# Learned estimates of DFT results for real and hypothetical materials

[ML-r2SCAN with HSE06 band edges] Ti2Ir2BiAs (Pm), O on As's site, in the growth that favours it most (remark: further charges may be stable): formation energy with Fermi level in mid gap = 5.53 eV
[an ML model of the study of a defect (r2SCAN, against HSE06's band edges)] CsP4N7 (Pnma), interstitial H (H_i) (remark: further charges may be stable): defect's formation energy in mid-gap, under the growth that favours it = 1.70 eV
[ML-r2SCAN with HSE06 band edges] Y2CaS4 (Pnma), Cs incorporated on the Ca sublattice (CsCa), growth conditions most conducive to defect formation (remark: further charges may be stable): formation energy with Fermi level in mid gap = 1.20 eV
[ML-r2SCAN+rVV10 with HSE06 band edges] BeZn2Te3 (Cc), Zn antisite on the Be site (ZnBe), growth conditions most conducive to defect formation (remark: further charges may be stable): formation energy with Fermi level in mid gap = 0.00 eV
[ML-r2SCAN with HSE06 band edges] Y2SrSi3O10 (P-1), Ni incorporated on the Si sublattice (NiSi), growth conditions most conducive to defect formation (remark: further charges may be stable): formation energy with Fermi level in mid gap = 0.96 eV
[ML-r2SCAN with HSE06 band edges] Co2SrF6 (Cm), Co antisite on the F site (CoF), growth conditions most conducive to defect formation (remark: further charges may be stable): formation energy with Fermi level in mid gap = 2.51 eV
[ML-r2SCAN with HSE06 band edges] Mo2YSbO9 (C2/c), Cr incorporated on the Mo sublattice (CrMo), growth conditions most conducive to defect formation (remark: further charges may be stable): formation energy with Fermi level in mid gap = 1.77 eV
[ML-r2SCAN+rVV10 with HSE06 band edges] SiS2 (C2), N incorporated on the S sublattice (NS), growth conditions most conducive to defect formation (remark: further charges may be stable): formation energy with Fermi level in mid gap = 1.72 eV